Properties predicted by machine learning for known or invented materials (not calculations)

Q: What does ML-r²SCAN with hybrid band edges give for a film of a-Y0.9Ca0.1O1.24N0.14 on gallium nitride (remark: a learned potential made the glass; this method failed a lab check)?
A: The electron tunneling barrier is 1.21 eV.

Q: What does ML-r²SCAN with hybrid band edges give for a film of a-CaHfO3 on SiGe (remark: a learned potential made the glass; this method failed a lab check)?
A: The electron tunneling barrier is 2.11 eV.

Task: estimate the ML-r²SCAN with hybrid band edges result for a film of a-MgSiO3 on gallium nitride (remark: a learned potential made the glass; this method failed a lab check).
Answer: electron tunneling barrier 3.03 eV

Q: What does ML-r²SCAN with hybrid band edges give for a film of a-Y0.8Sr0.2O1.4 on 1L-MoS2 (remark: a learned potential made the glass; this method failed a lab check)?
A: The electron tunneling barrier is 3.45 eV.

Q: What does ML-r²SCAN with hybrid band edges give for amorphous La0.8Si0.2O1.6 on Ge (remark: a learned potential made the glass; this method failed a lab check)?
A: The electron tunneling barrier is 3.11 eV.

Q: What does ML-r²SCAN with hybrid band edges give for a film of a-Si0.7Hf0.3O2 on 4H-SiC (remark: a learned potential made the glass; this method failed a lab check)?
A: The electron tunneling barrier is 2.24 eV.

Task: estimate the ML-r²SCAN with hybrid band edges result for a film of a-Sn0.6Si0.4O2 on germanium (remark: a learned potential made the glass; this method failed a lab check).
Answer: electron tunneling barrier 0.49 eV

Q: What does ML-r²SCAN with hybrid band edges give for a film of a-Zn0.6Al0.4O0.73N0.31 on gallium arsenide (remark: a learned potential made the glass; this method failed a lab check)?
A: The electron tunneling barrier is 0.30 eV.

Task: estimate the ML-r²SCAN with hybrid band edges result for amorphous Bi0.6Tb0.4O1.5 on GaN (remark: a learned potential made the glass; this method failed a lab check; 4f levels left out).
Answer: electron tunneling barrier 0.45 eV

Task: estimate the ML-r²SCAN with hybrid band edges result for a film of a-Al0.9Mg0.1O1.05N0.26 on 1L-MoS2 (remark: a learned potential made the glass; this method failed a lab check).
Answer: electron tunneling barrier 2.20 eV

Q: What does ML-r²SCAN with hybrid band edges give for amorphous Hf0.9Y0.1O1.95 on GaP (remark: a learned potential made the glass; this method failed a lab check)?
A: The electron tunneling barrier is 1.51 eV.

Q: What does ML-r²SCAN with hybrid band edges give for a film of a-LaSmO3 on InGaAs2 (remark: a learned potential made the glass; this method failed a lab check; 4f levels left out)?
A: The electron tunneling barrier is 2.57 eV.

Q: What does ML-r²SCAN with hybrid band edges give for a film of a-LaTaO4 on Ga2AsP (remark: a learned potential made the glass; this method failed a lab check)?
A: The electron tunneling barrier is 1.42 eV.

Q: What does ML-r²SCAN with hybrid band edges give for a film of a-Si0.8Ta0.2O1.28N0.55 on InGaSb2 (remark: a learned potential made the glass; this method failed a lab check)?
A: The electron tunneling barrier is 2.91 eV.

Task: estimate the ML-r²SCAN with hybrid band edges result for amorphous Zr0.6Dy0.4O1.8 on 4H-SiC (remark: a learned potential made the glass; this method failed a lab check; 4f levels left out).
Answer: electron tunneling barrier 0.27 eV

Task: estimate the ML-r²SCAN with hybrid band edges result for a film of a-P0.9Be0.1O2.35 on gallium nitride (remark: a learned potential made the glass; this method failed a lab check).
Answer: electron tunneling barrier 4.86 eV